Surrogate-model predictions

We ran ML-r²SCAN+rVV10 on Pd(111) on B-ended TiB2(0001) (aluminium diboride structure) (remark: this method has passed no lab check, and failed one on pairs that react) and found that its work of separation is 4.5 J/m².
We ran ML-r²SCAN+rVV10 on the P4/mmm Sr2Nb5O9(001)/I41md TaP(001) interface and found that its work of separation is 2.44 J/m².
We ran ML-r²SCAN+rVV10 on Pnma SnSe(100) on R-3m RbTmS2(10-14) and found that its work of separation is 0.63 J/m².
We ran ML-r²SCAN+rVV10 on Pnma SrRuO3(010) on Fm-3m Ir(110) and found that its work of separation is 3.8 J/m².
When R32 Ni3Se2(11-20) on Pn-3m Cu2O(110) is calculated with ML-r²SCAN+rVV10 (remark: this method failed a lab check: work of separation), the work of separation is 2.33 J/m².
We ran ML-r²SCAN+rVV10 on the Cmcm CaAg(001)/R-3m HgIn(10-14) interface and found that its work of separation is 1.78 J/m².
We ran ML-r²SCAN+rVV10 on the Pm-3m TiRu(110)/P63/mmc SrAgP(10-10) interface (remark: this method failed a lab check: work of separation) and found that its work of separation is 1.81 J/m².
We ran ML-r²SCAN+rVV10 on the P63/mmc Ti2InN(0001)/Fm-3m Co2FeAl(111) interface and found that its work of separation is 4.99 J/m².
When the Fd-3m ScNi2(100)/R-3c Ga2O3(10-11) interface is calculated with ML-r²SCAN+rVV10 (remark: this method failed a lab check: work of separation), the work of separation is 4.06 J/m².
When the Fm-3m Co2FeAl(110)/R-3m PtCoO2(01-12) interface is calculated with ML-r²SCAN+rVV10, the work of separation is 3.05 J/m².
We ran ML-r²SCAN+rVV10 on the Fm-3m Co(110)/Pbcn AlTaO4(010) interface (remark: this method failed a lab check: work of separation) and found that its work of separation is 1.44 J/m².
We ran ML-r²SCAN+rVV10 on the Fm-3m KCl(100)/Pa-3 MgSe2(100) interface and found that its work of separation is 0.33 J/m².
When the P4/mbm Hf3Ge2(100)/Fm-3m Al(100) interface is calculated with ML-r²SCAN+rVV10, the work of separation is 2.87 J/m².
We ran ML-r²SCAN+rVV10 on the C2/m AlNbO4(20-1)/Fm-3m Ar(100) interface and found that its work of separation is 0.16 J/m².
When the Cmcm LaRh(111)/P63/mmc Mg(0001) interface is calculated with ML-r²SCAN+rVV10, the work of separation is 1.62 J/m².
We ran ML-r²SCAN+rVV10 on the P-62m CaAgAs(10-10)/P-3m1 MgCl2(0001) interface and found that its work of separation is 0.32 J/m².